The (111) face of Ti3Se4 (space group #227) was studied in ML-r²SCAN+rVV10, where its vacuum work function equals 4.1 eV. Within ML-DFT-r2SCAN, PdRhTe2 (space group #164) is found to have an incompressibility of 112 GPa. Within ML-HSE06+D3, MgScVS4 (space group Imma) is found to have a formation energy per atom of -1.6 eV atom⁻¹. amorphous Ti–Te–Se (4 at.% Ti, 46 at.% Te and 50 at.% Se) was studied in ML-r²SCAN+rVV10 (remark: a learned potential made the glass), where its Young's modulus E equals 17 GPa. Within ML-DFT-HSE06, Ca2Au7Ge (space group #115) is found to have a predicted electronic band gap of 0.0 eV. Within ML-r²SCAN+rVV10 with HSE06 band edges, a F-on-O substitution in N2SeS2O2 (space group #2) (remark: further charges may be stable) is found to have a (0/+) defect level above the top of the valence band of 0.8 eV. Within ML-r²SCAN+rVV10, BaSrCu4Si2S8 (space group P21) (temperature: 300) is found to have a κL (avg., isotopically pure, 300 K, r2SCAN-BTE) of 0.8 W/(m·K). C10H18F6N4Si (space group #14) was studied in ML-r²SCAN+rVV10, where its effective mass of electrons equals 8 m₀.